# Estimates from a network trained on simulations for real and hypothetical materials

When a double perovskite Sr2YRuO6(010) slab (from the bulk band edges) is calculated with ML-r2SCAN, the E_vac − E_VBM is 5.53 eV.

When the (001) surface of MgSO4 in I41/a (from the bulk band edges) is calculated with ML-HSE06, the E_vac − E_VBM is 9.41 eV.

When a HgGa2Se2S2(30-1) slab in C2 (from the bulk band edges) is calculated with ML-HSE06, the E_vac − E_VBM is 6.77 eV.

We ran ML-HSE06 on a Rb3UTe4(100) slab in P2/c (from the bulk band edges) and found that its E_vac − E_VBM is 3.89 eV.

When a NdAlO3(001) slab in Pnma (from the bulk band edges) is calculated with ML-r2SCAN (remark: 4f levels left out), the E_vac − E_VBM is 6.80 eV.

When a LaY3O6(111) slab in Ia-3 (from the bulk band edges) is calculated with ML-HSE06, the E_vac − E_VBM is 6.40 eV.

We ran ML-r2SCAN+rVV10 on a Li7BiSe2(51-2) slab in C2/m (from the bulk band edges) and found that its E_vac − E_VBM is 3.55 eV.

We ran ML-HSE06 on a Ba3P2Te6(10-11) slab in R-3c (from the bulk band edges) and found that its E_vac − E_VBM is 5.03 eV.

When the (100) surface of CsFeCl4 in Pnma (from the bulk band edges) is calculated with ML-r2SCAN+U+rVV10, the E_vac − E_VBM is 7.25 eV.

We ran ML-HSE06 on an Ag2HgSnS4(010) slab in Pc (from the bulk band edges) and found that its E_vac − E_VBM is 6.39 eV.

When the (012) surface of Lu7Zn7CuRhO16 in P-1 (from the bulk band edges) is calculated with ML-HSE06, the E_vac − E_VBM is 4.72 eV.

We ran ML-HSE06 on a Be3MoN4(331) slab in P-43m (from the bulk band edges) and found that its E_vac − E_VBM is 6.71 eV.

When a RaPdWO6(0001) slab in P312 (from the bulk band edges) is calculated with ML-r2SCAN, the E_vac − E_VBM is 3.69 eV.

We ran ML-HSE06 on a Sn3As4(111) slab in Fd-3m (from the bulk band edges) and found that its E_vac − E_VBM is 4.98 eV.

When an AgCd2AlSe4(102) slab in I-42m (from the bulk band edges) is calculated with ML-r2SCAN+rVV10, the E_vac − E_VBM is 5.93 eV.

When a GaAlP2(100) slab in Pmc21 (from the bulk band edges) is calculated with ML-HSE06, the E_vac − E_VBM is 5.95 eV.